Estimates from a network trained on simulations for materials that may not exist (not calculations):

We ran ML-r²SCAN on Ca2LaZn (space group P4mm) and found that its maximum plasma frequency is 2.51 eV.